These calculated values have been blurred a little, so none is exact.

For reference, the approximate DFT-r2SCAN migration barrier for 3D diffusion for Be interstitial migration in bixbyite Y2O3 (2+ charge state) is about 2.3 eV.
The predicted pairing energy for F_O^+ + N_O^+ -> (F_O–N_O)^2+ (energy released on pairing) for F_O–N_O in hexagonal La2O3 (remark: F_O–N_O(+2) has rearranged away from the named sites; the host may rearrange around F_O–N_O(+2); the host may rearrange around N_O(+1)), using approximate PBE0, is about 0.10 eV.
According to approximate DFT-r2SCAN, the energy to transfer the dopant from the GaN interior to the interface for In replacing Al or Ga at the interface of AlN grown on GaN(0001) (at a coverage of 2.85 × 10¹⁴ atoms cm⁻²) equals about -0.13 eV.
The approximate DFT-HSE06 metastable transition level ε(+/2+) measured from the VBM for O on As's site next to Sn on Ga's site in zinc-blende GaAs (F-43m) is 0.78 eV.
